Estimates from a network trained on simulations for possibly hypothetical materials.

largely disordered Ag3Ru deposited on a-Al2O3, with 2 O/nm² at the interface; ML-r2SCAN (remark: a learned potential made the glass); ideal work of separation with unrelaxed surfaces 1.75 J/m^2
Si2Sm5Tl (space group I4/mcm); ML-r2SCAN; G 34.4 GPa
Pd (space group Fm-3m), dilute Y solute; ML-r2SCAN; solution energy relative to the elemental solute -3.40 eV
a-La0.6Ba0.4O1.3/GaN interface; ML-r2SCAN with hybrid band edges (remark: a learned potential made the glass; this method failed a lab check); conduction-band offset ΔEc (La0.6Ba0.4O1.3 relative to GaN) 1.31 eV
Pca21 ZrO2(100) on P63/mmc MoSe2(0001); ML-r2SCAN+rVV10 with HSE06 band edges; hole barrier from ZrO2 into MoSe2 -2.79 eV
NiCo3O7 (space group P-1), (001) surface; ML-r2SCAN; E_ads of CO (r2SCAN) -1.05 eV
Y2WRh3 (space group R-3m), (10-11) surface; ML-r2SCAN; workfunction 2.90 eV
Bi2BrClHgO4Zn (space group I4/mmm); ML-r2SCAN (remark: without LO-TO splitting); highest Γ-point phonon frequency 560 cm-1
C11H12N2Bi (space group P-1); ML-r2SCAN+rVV10; electron effective mass 3.2 m_0
H12MnN2O2S2Sc8 (space group P-1); ML-r2SCAN+rVV10; effective hole mass 5.2 m_0
amorphous LaYSiOx (La:Y:Si = 52:34:14); ML-r2SCAN (remark: a learned potential made the glass); energy of formation -3.47 eV per atom
TiN(001)/HfO2(100) (polar orthorhombic hafnia structure); ML-r2SCAN+rVV10 with HSE06 band edges; electron Schottky barrier 1.58 eV